Machine-learning estimates for real and hypothetical materials.

formula; symmetry; theory; predicted band gap Eg [eV]
GdZr2Rh9; P4/mmm, tetragonal; ML-DFT (r2SCAN); 0.00